Machine-learning estimates, not calculations

Be in place of one Zr atom next to F replacing an O atom in monoclinic ZrO2 was studied in ML-estimated HSE06, where its pair binding energy for a Fermi level at the conduction band's bottom equals 0.88 eV.

Within ML-estimated HSE06, a complex of a N atom occupying a S site and a Zn vacancy in zinc-blende ZnS (space group F-43m) is found to have a binding energy of the -1 complex of 0.42 eV.

Within ML-HSE06, fluorine at a phosphorus site next to substitutional phosphorus on the indium sublattice in zinc-blende InP is found to have a binding energy (Fermi level at mid-gap) of 1.12 eV.

Within ML-HSE06, the Si_As-F_i pair in cubic GaAs (remark: shallow levels aren't counted) is found to have a position of the 0/-2 level above the VBM of 0.81 eV.

Ag on Cd's site next to Ag on Cd's site in zinc-blende CdTe was studied in surrogate HSE06, where its binding energy of the pair in charge state -2 equals -0.28 eV.

Within ML-HSE06, Se hopping via vacancies in C (space group Fd-3m) (diamond-cubic, on C's site, paired with a vacancy of C, charge +1) is found to have a migration enthalpy of 9.34 eV.

Re substituting for La adjacent to a single Si atom replacing La in hexagonal La2O3 was studied in ML-estimated HSE06, where its association energy for Re_La(-3) + Si_La(-1) → Re_La–Si_La(-4) equals 0.45 eV.

The Y_Hf-N_i complex in monoclinic HfO2 (space group P21/c) was studied in ML-HSE06, where its binding energy (positive if they attract) (Y_Hf(-1) + N_i(0) → Y_Hf–N_i(-1)) equals 0.25 eV.

Within estimated HSE06, the Cd_Y-La_Y pair in cubic Y2O3 (space group Ia-3) (remark: shallow levels aren't counted) is found to have a 0/-1 charge-state transition energy above the VBM of 1.02 eV.

Zn in place of one In atom beside substitutional La on the In sublattice in bixbyite In2O3 was studied in ML-HSE06, where its equilibrium binding energy at the host's own trapped hole's level equals 0.28 eV.

Within ML-HSE06, the first-neighbour pair formed by an interstitial Cu atom and Be occupying one Zr site in ZrSiO4 (space group I41/amd) (remark: shallow levels aren't counted) is found to have a transition level above valence band (0/-1) of 3.38 eV.

An interstitial F atom next to the Hf-on-Si substitution in sinoite (Si2N2O) was studied in surrogate HSE06, where its pair binding energy (Hf_Si(0) + F_i(0) → Hf_Si–F_i(0)) equals 0.96 eV.

Within surrogate HSE06, a nearest-neighbor pair of a copper interstitial and nitrogen in place of one oxygen atom in quartz (SiO2) (space group P3221) is found to have a binding energy (positive if they attract) (N_O(0) + Cu_i(+1) → N_O–Cu_i(+1)) of 1.33 eV.

One C atom in place of a host As atom immediately neighbouring interstitial Na in cubic AlAs was studied in ML-estimated HSE06, where its binding energy with the Fermi level at the conduction band's bottom equals 0.39 eV.

Substitutional tin on the silicon sublattice beside substitutional iodine on the nitrogen sublattice in β-Si3N4 was studied in estimated HSE06 (remark: shallow levels aren't counted), where its ε(0/-2) − E_V equals 4.7 eV.

Within ML-predicted r2SCAN, Ge interstitial in the +2 charge state in LiTaO3 (space group R3c) (rhombohedral) is found to have a migration energy of 1.34 eV.

Within surrogate HSE06, Sn on Si's site next to interstitial vanadium (V, which isn't a vacancy) in diamond cubic Si (space group Fd-3m) is found to have a pair binding energy (positive if bound) for (Sn_Si-vanadium_i)•• from Sn_Si× + vanadium_i•• of 0.13 eV.

The P_O-S_O complex in rock-salt MgO was studied in surrogate HSE06 (remark: shallow levels aren't counted), where its ε(0/-1) − E_V equals 3.12 eV.

Ge replacing an Al atom next to an extra, interstitial Mn atom in wurtzite AlN was studied in estimated HSE06, where its binding energy for Ge_Al(0) + Mn_i(0) → Ge_Al–Mn_i(0) equals 1.12 eV.

An Al atom occupying a Ge site paired with In replacing a Ge atom in diamond-cubic Ge (space group Fd-3m) was studied in estimated HSE06, where its binding energy evaluated at the valence band's top equals -0.12 eV.

Within ML-estimated r2SCAN, Ar atom at an interstitial site in the 0 charge state in ZnO (wurtzite) is found to have a migration barrier of 0.84 eV.

A single Se atom replacing O and a single Be atom replacing Si on neighbouring sites in hafnon (HfSiO4) was studied in ML-estimated HSE06, where its binding energy associated with Be_Si(0) + Se_O(+2) → Be_Si–Se_O(+2) equals 4.72 eV.

Within surrogate HSE06, La on Ga's site next to Y on Ga's site in CuAu-type InGaAs2 (an ordered alloy) is found to have a neutral-state association energy of -0.1 eV.

A complex of Fe replacing a Ge atom and a Be_i interstitial in rutile GeO2 was studied in ML-predicted HSE06, where its binding energy of the complex formed via Fe_Ge(0) + Be_i(+2) → Fe_Ge–Be_i(+2) equals 0.37 eV.